Approximate values: calculated results with some random noise added.

[approximate r²SCAN] The barrier to long-range migration in three dimensions for the Al–vacancy pair moving on the Mg sublattice in MgO (Fm-3m, rock-salt, charge state -1) is about 1.92 eV.
Using approximate r²SCAN, we find that the ΔE relative to the closest pair (lowest found, q = -2, d = 2.95 Å) for Mg on C's site next to Si on C's site in C (Fd-3m) is -1.82 eV.
The table lists the approximate r²SCAN ΔE_seg per defect for the Ru (10-12) GB decorated with O on the contracted substitutional site as about -2.0 eV.
Approximate HSE | a H interstitial defect adjacent to an Al vacancy (H_i–V_Al) in α-Al2O3 | acceptor ionization energy (0/-) | about 1.4 eV
Entry for a Mo-on-In substitution adjacent to a Mg-on-In substitution (Mo_In–Mg_In) in bixbyite In2O3 (Ia-3): approximate HSE (2+/+) double donor level above the valence band = 2.0 eV.
For the valence band step from the top layer to the bottom layer of GeH on In2Se3-tet (remark: this method failed a lab check: barrier for holes), approximate r2SCAN+rVV10 with HSE06 band edges yields about -0.2 eV.
For As on Ga's site next to Se on As's site in zinc-blende GaAs (F-43m), the binding energy (> 0 is attractive) for As_Ga^0 + Se_As^+ -> (As_Ga–Se_As)^+ expected from approximate HSE is 0.91 eV.
If you need the metastable (2+/+) double donor level below the conduction band for a N-on-O substitution adjacent to a F-on-O substitution (N_O–F_O) in HfZrO4 (Pc, ordered alloy phase), approximate HSE gives about 3.90 eV.
